# A fitted model's guesses for possibly hypothetical materials (not calculations)

With ML-r2SCAN with HSE06 band edges, we obtain for a MoAl$_5$ contact to H-terminated diamond(111) (remark: this method failed a lab check) an electron barrier of 4.77 eV.
With ML-r2SCAN with HSE06 band edges, we obtain for an YGa$_2$ contact to Cd$_2$SeTe(001) (remark: this method failed a lab check) an electron barrier of -0.17 eV.